Machine-learning estimates, not calculations

According to ML-estimated r²SCAN+rVV10, a film of BaZnF4(010) (Cmc21) on CaSnO3(10-14) (R-3) has a work of separation of 1.05 J m⁻².
According to ML-estimated r²SCAN+rVV10, a film of In(101) (I4/mmm) on W(110) (Pm-3n) has a work of separation of 3.2 J m⁻².
According to ML-estimated r²SCAN+rVV10, a film of PdAs2(100) (Pa-3) on Mo3B2(100) (P4/mbm) has a work of separation of 3.09 J m⁻².
According to ML-estimated r²SCAN+rVV10, P63/mmc Cr2AlC(10-10) on P42/mnm GeO2(110) (remark: this method failed a lab check: work of separation) has a work of separation of 1.62 J m⁻².
According to ML-estimated r²SCAN+rVV10, a film of PdCu3(100) (Pm-3m) on SnF4(001) (I4/mmm) (remark: this method failed a lab check: work of separation) has a work of separation of 0.54 J m⁻².
At the ML-estimated r²SCAN+rVV10 level, a film of NdRhO3(100) (Pnma) on SrZn2P2(10-11) (P-3m1) shows a work of separation of 1.49 J m⁻².
At the ML-estimated r²SCAN+rVV10 level, a film of CoPt(100) (P4/mmm) on NiSi2(111) (Fm-3m) shows a work of separation of 3.7 J m⁻².
According to ML-estimated r²SCAN+rVV10, a film of V3B2(110) (P4/mbm) on Ge3N4(10-10) (P31c) (remark: this method failed a lab check: work of separation) has a work of separation of 5.07 J m⁻².
At the ML-estimated r²SCAN+rVV10 level, a film of Pt(111) (Fm-3m) on NbIr3(110) (Pm-3m) shows a work of separation of 4.83 J m⁻².
At the ML-estimated r²SCAN+rVV10 level, a film of WB(001) (I41/amd) on Rb2Se(111) (Fm-3m) (remark: this method failed a lab check: work of separation) shows a work of separation of 0.46 J m⁻².
According to ML-estimated r²SCAN+rVV10, a film of Bi2In4S9(001) (P21/m) on SrN2O6(110) (Pa-3) has a work of separation of 0.37 J m⁻².
At the ML-estimated r²SCAN+rVV10 level, Cu(001) deposited on MoO3(100) (remark: this method failed a lab check: a work of adhesion's change between two substrates) shows a work of separation of 1.13 J m⁻².